Estimates for ideal, clean interfaces

Calculations on 413 MAX phase AlTi4N3 (0001) deposited on antiperovskite Ti3AlN (110) with surrogate r2SCAN+rVV10 yield an ideal work of separation (W_sep) of 3.99 J m⁻².
Calculations on Ce(001) on Li2O(110) (antifluorite structure) with surrogate r2SCAN+rVV10 (remark: this method failed a lab check: a work of adhesion's change between two substrates) yield a separation work of 1.16 J m⁻².
Calculations on rock-salt gadolinium antimonide (100) deposited on tetragonal Cu2HgGeS4 (001) with surrogate r2SCAN+rVV10 (remark: this method failed a lab check: work of separation) yield an ideal work of separation (W_sep) of 1.02 J m⁻².
Calculations on tetragonal yttrium disilicide (001) deposited on monoclinic alumina (100) with surrogate r2SCAN+rVV10 (remark: this method failed a lab check: work of separation) yield an ideal work of separation (W_sep) of 0.45 J m⁻².
Calculations on Ag(001) on MoC(10−10) (tungsten carbide structure) with surrogate r2SCAN+rVV10 (remark: this method has passed no lab check, and failed one on pairs that react) yield a separation work of 2.56 J m⁻².
Calculations on tetragonal tungsten monoboride (001) deposited on cubic LaZn (111) with surrogate r2SCAN+rVV10 yield an ideal work of separation (W_sep) of 2.85 J m⁻².
With surrogate r2SCAN+rVV10, we obtain for cubic cobalt chromite (100) deposited on hexagonal indium nitride (11-20) an ideal work of separation (W_sep) of 2.89 J m⁻².
With surrogate r2SCAN+rVV10, we obtain for hexagonal SrP (10-10) deposited on orthorhombic barium hydride (100) an ideal work of separation (W_sep) of 1.12 J m⁻².
Calculations on L12 ThRh3 (110) deposited on cubic strontium titanate (110) with surrogate r2SCAN+rVV10 (remark: this method failed a lab check: work of separation) yield an ideal work of separation (W_sep) of 2.13 J m⁻².
With surrogate r2SCAN+rVV10, we obtain for Al(111) on GeO2(0001) (quartz structure) (remark: this method failed a lab check: a work of adhesion's change between two substrates) a separation work of 0.32 J m⁻².
Calculations on hexagonal Sc5Si3 (10-10) deposited on cubic sodium chloride (100) with surrogate r2SCAN+rVV10 (remark: this method failed a lab check: work of separation) yield an ideal work of separation (W_sep) of 0.57 J m⁻².
With surrogate r2SCAN+rVV10, we obtain for Pnma Ca2Si(001) on F-43m BeSe(100) an ideal work of separation (W_sep) of 1.39 J m⁻².
With surrogate r2SCAN+rVV10, we obtain for cubic ZrRu (110) deposited on fcc nickel (100) an ideal work of separation (W_sep) of 4.49 J m⁻².
Calculations on I4/mmm Pt2Si(101) on P-3m1 Zr5Te6(10-10) with surrogate r2SCAN+rVV10 yield an ideal work of separation (W_sep) of 1.88 J m⁻².
Calculations on P-6m2 LiPd(0001) on Cmcm Fe3Al2Si4(010) with surrogate r2SCAN+rVV10 yield an ideal work of separation (W_sep) of 3.3 J m⁻².
Calculations on orthorhombic Cu3Sn (100) deposited on L12 ScRh3 (111) with surrogate r2SCAN+rVV10 yield an ideal work of separation (W_sep) of 3.61 J m⁻².